Estimates, from a fitted model

For each compound: ML-estimated shear modulus G [GPa]; ML-estimated atomic volume Ω [Å³]; ML-estimated heat of formation [eV/atom]
Ta4AlPt3 intermetallic (P63/mmc): 92, 16.27, -0.62
Ta0.02Nb0.98C0.969 (tantalum niobium carbide): 203, 11.03, -0.73
Bi0.4975Gd0.1194Mg3Sb1.3731Te0.01: 16.2, 26.2, -0.51
GePb2O4: 21.0, 17.07, -1.5
Sc8.55Fe0.45Al3O2 (scandium iron aluminum oxide): 60, 17.79, -1.3
Ce3Ti4Ge13 (cerium titanium germanide): 65, 18.74, -0.63
Na3InCoF9 (sodium indium cobalt fluoride): 23.5, 12.91, -2.7
Y0.04Er0.96 intermetallic: 28.1, 30.6, -0.09
CoCl3: 13.6, 21.5, -0.9
YbY intermetallic: 13.7, 37.6, -0.02
Mg2.3Mn0.7Sb1.4925Bi0.4975Te0.01: 19.0, 26.7, -0.44
Cu2Sn: 39.6, 15.44, -0.05
MnAl2Te4 (manganese aluminum telluride): 16.9, 31.1, -0.60
K0.1Cs0.9Br (potassium cesium bromide) (Fm-3m): 7.1, 42.8, -2.1
Eu2MgSb2: 26.8, 31.2, -1.1
ZrMoCo intermetallic: 55, 16.01, -0.22
BiSeF9: 8.4, 15.52, -1.8
Si2CS: 42.2, 15.54, -0.42
LaCu3Se4 (lanthanum copper selenide): 23.9, 21.0, -0.8
SrCuPt2O6 (strontium copper platinum oxide): 54, 12.12, -1.3
RbFe6N13 (rubidium iron nitride): 45.6, 12.20, 0.11
Ta6MgSiB4: 159, 12.97, -0.64
Zn2H10C12S2O11: 11.0, 10.41, -0.67
AgSi: 37.9, 17.46, 0.09